Surrogate-model predictions

{"formula": "HfO2", "sg": "P21/c", "case": "nickel migration by the vacancy mechanism, monoclinic, on Hf's site, paired with a vacancy of Hf, charge +2", "xc": "surrogate r2SCAN", "activation energy for migration [eV]": 3.01}
{"formula": "4H-SiC", "case": "nearest-neighbour pair of the Ba_C substitutional defect and C at an interstitial site", "xc": "estimated HSE06", "remark": "shallow levels aren't counted", "transition level above valence band (-1/-2) [eV]": 2.96}
{"formula": "alpha-Al2O3", "case": "nearest-neighbor pair of Fe replacing an Al atom and B at an Al site", "xc": "estimated HSE06", "binding energy (positive if they attract) (between neutral defects) [eV]": 0.32}